Estimated by a model fitted to DFT

Compound  Symmetry  Case  Theory  Remark  Result
β-Ga2O3  -  S-on-O substitution directly beside an interstitial Ni atom  surrogate HSE06  shallow levels aren't counted  (+1/0) level measured from the valence band maximum 3.24 eV
ferroelectric orthorhombic HfO2  -  Te_O-O_i complex  estimated HSE06  shallow levels aren't counted  (0/-2) level measured from the valence band maximum 2.78 eV
α-quartz SiO2  -  nearest-neighbour pair of Sn substituting for Si and Sc occupying one Si site  surrogate HSE06  shallow levels aren't counted  -1/-2 charge-state transition energy above the VBM 7.18 eV
cubic BN  -  Ta on the B site paired with an extra, interstitial F atom  ML-predicted HSE06  shallow levels aren't counted  E(+1/0) − E_VBM 3.96 eV
InGaZnO4  P2/m  magnesium in place of one gallium atom next to rhenium substituting for indium, an ordered alloy  surrogate HSE06  shallow levels aren't counted  thermodynamic charge transition level (+2/+1) from the valence band 2.04 eV
cubic diamond (C)  -  Co interstitial and an interstitial C atom side by side  ML-predicted HSE06  shallow levels aren't counted  transition level above valence band (0/-1) 3.57 eV
bixbyite Y2O3  -  As_Y-F_i pair  ML-HSE06  shallow levels aren't counted  thermodynamic charge transition level (-1/-3) from the valence band 4.5 eV
zinc-blende GaAs  F-43m  nearest-neighbour configuration of Se on the As sublattice and the Ti_Ga substitutional defect  ML-estimated HSE06  shallow levels aren't counted  energy of the +1/0 transition above the valence band top 1.33 eV
CaF2  Fm-3m  nearest-neighbour configuration of substitutional K on the Ca site and Ca at an interstitial site  estimated HSE06  shallow levels aren't counted  transition level above valence band (+2/+1) 0.45 eV
wurtzite GaN  -  molybdenum-on-gallium substitution adjacent to a vanadium interstitial  surrogate HSE06  shallow levels aren't counted  (2+/+) thermodynamic transition level above the valence band edge 1.84 eV
θ-Al2O3  -  vacant Al site next to a C atom at an interstitial site  ML-HSE06  shallow levels aren't counted  -2/-3 ionization level above the VBM 5.57 eV
cubic GaP  -  Si_Ga-Ta_Ga complex  ML-HSE06  shallow levels aren't counted  transition level above valence band (+1/0) 1.92 eV